According to ML-r²SCAN+rVV10, Eu2SnBi5 in Cmmm, No. 65 has a CIE 1976 lightness of 87.